{"formula": "Ru impurity in HCP Co at T = 600 K", "xc": "ML-r²SCAN", "free energy change per solute atom on segregation from the bulk to grain boundaries [eV]": -0.20}
{"formula": "W in the Ta matrix (T = 600 K)", "xc": "ML-r²SCAN", "free energy change per solute atom on segregation from the bulk to grain boundaries [eV]": -0.13}
{"formula": "S in W at 600 K", "xc": "ML-r²SCAN", "free energy change per solute atom on segregation from the bulk to grain boundaries [eV]": -2.93}
{"formula": "Pt in the Al matrix (T = 750 K)", "xc": "ML-r²SCAN", "free energy change per solute atom on segregation from the bulk to grain boundaries [eV]": -0.56}